Crystal  Space group  Case  Functional  Result
Y<sub>4</sub>Te<sub>2</sub>Cu  R-3m  -  ML-r2SCAN meta-GGA  electronic DOS at the Fermi energy 0.608 per eV per atom
AcCrSO6  P-31c  at 300 K  ML-r²SCAN+U  Γ<sub>4ph</sub> as a percentage of Γ<sub>total</sub> for heat-carrying phonons 5.9